Estimated by a model fitted to DFT

cubic Pt(100) on a cubic ErAuSn(110) substrate by ML-predicted r2SCAN+rVV10 (remark: this method failed a lab check: work of separation) -> W_sep 4.03 J m-2
cubic TiW(100) [bcc (100)] on a rhombohedral Ca2AsI(10-14) substrate by ML-predicted r2SCAN+rVV10 (remark: this method failed a lab check: work of separation) -> W_sep 1.27 J m-2
tetragonal MoSi2(101) on a hexagonal Tc(0001) substrate by ML-predicted r2SCAN+rVV10 -> W_sep 4.39 J m-2
orthorhombic SrRuO3(100) on a cubic Pb(110) substrate by ML-predicted r2SCAN+rVV10 -> W_sep 1.17 J m-2
orthorhombic NiSb2(010) on an orthorhombic Pd2B(101) substrate by ML-predicted r2SCAN+rVV10 -> W_sep 1.88 J m-2
tetragonal FePt(001) on a cubic YPd3(111) substrate by ML-predicted r2SCAN+rVV10 -> W_sep 3.33 J m-2
tetragonal Pd4Se(001) on a hexagonal Ti5Si3(0001) substrate by ML-predicted r2SCAN+rVV10 -> W_sep 4.98 J m-2
hexagonal YSi2(10-10) on a tetragonal NaMgAs(001) substrate by ML-predicted r2SCAN+rVV10 (remark: this method failed a lab check: work of separation) -> W_sep 0.46 J m-2
P6/mmm HfB2(0001) on Fm-3m HoS(100) by ML-predicted r2SCAN+rVV10 -> W_sep 2.36 J m-2
cubic VN(100) on a tetragonal TiAl(001) substrate by ML-predicted r2SCAN+rVV10 -> W_sep 4.91 J m-2
I41md TaAs(103) on P63/mmc NiSb(0001) by ML-predicted r2SCAN+rVV10 -> W_sep 2.85 J m-2
tetragonal Cu2HgGeS4(001) on a cubic Cu3TaSe4(110) substrate by ML-predicted r2SCAN+rVV10 -> W_sep 0.55 J m-2
tetragonal IrO2(101) on a hexagonal NiSb(0001) substrate by ML-predicted r2SCAN+rVV10 -> W_sep 2.72 J m-2
monoclinic Ni3Sn4(100) on a cubic CoGa(110) substrate by ML-predicted r2SCAN+rVV10 -> W_sep 2.68 J m-2
hexagonal CoSn(10-10) on a hexagonal CdSe(10-10) substrate by ML-predicted r2SCAN+rVV10 (remark: this method failed a lab check: work of separation) -> W_sep 1.04 J m-2
Fddd TiSi2(010) on Pbam Ru5Si3(100) by ML-predicted r2SCAN+rVV10 -> W_sep 4.69 J m-2
tetragonal NbP(103) on a tetragonal CuPN2(101) substrate by ML-predicted r2SCAN+rVV10 (remark: this method failed a lab check: work of separation) -> W_sep 1.99 J m-2
tetragonal TaRu(101) on a cubic PtIn2(111) substrate by ML-predicted r2SCAN+rVV10 -> W_sep 2.58 J m-2
rhombohedral CaSnO3(01-12) on a trigonal HfS2(0001) substrate by ML-predicted r2SCAN+rVV10 -> W_sep 0.37 J m-2
trigonal Sc2C(0001) on a rhombohedral MgPSe3(0001) substrate by ML-predicted r2SCAN+rVV10 (remark: this method failed a lab check: work of separation) -> W_sep 2.73 J m-2
orthorhombic SrSn(001) on a cubic HfN(100) substrate by ML-predicted r2SCAN+rVV10 -> W_sep 1.13 J m-2
orthorhombic NiSi(111) on a cubic PbSe(100) substrate by ML-predicted r2SCAN+rVV10 (remark: this method failed a lab check: work of separation) -> W_sep 1.46 J m-2
La(111)/rhombohedral trifluoride-structured AlF3(01−12) interface by ML-predicted r2SCAN+rVV10 (remark: this method failed a lab check: a work of adhesion's change between two substrates) -> W_sep 1.06 J m-2
tetragonal TaP(101) on a tetragonal Nb5Ge3(211) substrate by ML-predicted r2SCAN+rVV10 -> W_sep 3.32 J m-2